These calculated values have been blurred a little, so none is exact

According to approximate HSE06, the S_O-Ta_Hf pair in monoclinic HfO2 (remark: the host may rearrange around S_O–Ta_Hf(+7); S_O–Ta_Hf(+7) may not be converged; the host may rearrange around S_O(+6); S_O(+6) may not be converged; a level of S_O–Ta_Hf may be missing) has an energy gain upon S_O(+6) + Ta_Hf(+1) → S_O–Ta_Hf(+7) of -1.44 eV. According to approximate HSE06, Ca on interstitial sites in the +2 charge state in Al2O3 (C2/m) (θ-phase) has a hopping barrier for long-range diffusion (along [0 1 0]) of 0.6 eV. According to approximate HSE06, a complex of interstitial C and an extra, interstitial O atom in Si-I has a transition level above valence band (+1/0) of 0.4 eV. At the approximate HSE06 level, a complex of a Si_Hf substitution and a Ta_Hf substitution in HfZrO4 (Pc) (an ordered alloy) (remark: some electrons of Si_Hf–Ta_Hf(-2) may be the host's own; some electrons of Si_Hf(-2) may be the host's own) shows a stabilization energy of the pair in Si_Hf(-2) + Ta_Hf(0) → Si_Hf–Ta_Hf(-2) of 0.81 eV. At the approximate HSE06 level, the nearest-neighbour pair of substitutional Be on the Ga site and one Zn atom in place of a host Ga atom in wurtzite GaN (P63mc) (remark: the host may rearrange around Be_Ga–Zn_Ga(+1)) shows a Fermi-level-dependent binding energy at the valence band's top of 0.98 eV.